Estimates, from a fitted model

ML-estimated volume per atom [Å³]:
K3LaP6S18 is 25.4
Rb2MgV2O7 is 17.10
Sr3Si2Cl3O7 is 17.29
TbWO4Br is 17.62
NiH6O6Sb2S4 is 13.97
(NH4)2SnBr6 is 17.50
K2CaSe2O is 27.3
monoclinic LiH7AuC6I3O (P21/c) is 16.02